Crystal  Space group  Case  Functional  Heat of solution from its element [eV]
Bi  R-3m  dilute Ti impurity  ML-r2SCAN+rVV10  1.4
La  P63/mmc  dilute Rh impurity  ML-r2SCAN  -0.7
Ni  P4132  dilute Sb solute  ML-r2SCAN  0.0
Zr  P63/mmc  dilute Ge solute  ML-r2SCAN  -1.1
Cu  Fm-3m  dilute Pd solute  ML-r2SCAN  -0.3
Fe  Im-3m  dilute La impurity  ML-r2SCAN  3.8
Ru  P63/mmc  dilute Au impurity  ML-r2SCAN  1.5
Ga  I-43m  dilute Sr impurity  ML-r2SCAN  0.2